Estimates, from a fitted model

For Sr2Ca0.9Cd0.1WO6: ML-estimated highest optical mode frequency ≈ 836 cm⁻¹
For Pd3Sb0.02Bi1.98S2: ML-estimated highest optical mode frequency ≈ 305 cm⁻¹
For RhSmB: ML-estimated highest optical mode frequency ≈ 641 cm⁻¹
For Co2HS5As: ML-estimated highest optical mode frequency ≈ 1109 cm⁻¹
For TmOH: ML-estimated highest optical mode frequency ≈ 1261 cm⁻¹
For Zn2Pr3Sb3Se14: ML-estimated highest optical mode frequency ≈ 238 cm⁻¹
For cubic Pm2S3 [Im-3m, cubic]: ML-estimated highest optical mode frequency ≈ 293 cm⁻¹
For Co0.88Cu0.12Fe2O4: ML-estimated highest optical mode frequency ≈ 643 cm⁻¹